## double perovskite Sr2TmSbO6
ML-HSE06 results
remark: 4f levels left out
predicted band-gap energy: 5.77 eV

## AlTl3Cr2Se3O3 (P4/nmm)
ML-HSE06 results
predicted band-gap energy: 0.00 eV

## K2Os(NO)(NO2)2Cl3 (P21/m, No. 11)
ML-HSE06 results
predicted band-gap energy: 3.54 eV

## ScGaHfSe4 (P21/m)
ML-HSE06 results
predicted band-gap energy: 0.76 eV

## Y3Hf8CrS16 (Pn-3)
ML-HSE06 results
predicted band-gap energy: 0.00 eV

## Ba2CaF6 (I4/mmm, No. 139)
ML-HSE06 results
predicted band-gap energy: 8.77 eV

## LuBiO4 (I41/amd, No. 141)
ML-HSE06 results
predicted band-gap energy: 1.62 eV

## Cs2Zn6O7 (Pnnm, No. 58)
ML-HSE06 results
predicted band-gap energy: 2.84 eV

## SiAg3AuSeS3 (P212121, No. 19)
ML-HSE06 results
predicted band-gap energy: 1.95 eV

## Cd(C4H4O2)(SCO)2 (C2/m, No. 12)
ML-DD-RSH-CAM with spin-orbit coupling results
predicted band-gap energy: 4.47 eV

## CuAlPb2Bi4 (I-4)
ML-HSE06 with spin-orbit coupling results
predicted band-gap energy: 0.00 eV

## Sr2USbS6 (F-43m, No. 216)
ML-HSE06 results
predicted band-gap energy: 1.40 eV

## LiBe2AlS4 (Pc, No. 7)
ML-HSE06 results
predicted band-gap energy: 4.82 eV

## LiPbBr3 (Cmc21, No. 36)
ML-HSE06+D3 results
predicted band-gap energy: 4.04 eV

## Mg4Po2SeO (I-42m, No. 121)
ML-HSE06 results
predicted band-gap energy: 1.31 eV

## Li10H6O2N2F6 (R-3m, No. 166)
ML-HSE06 results
predicted band-gap energy: 5.91 eV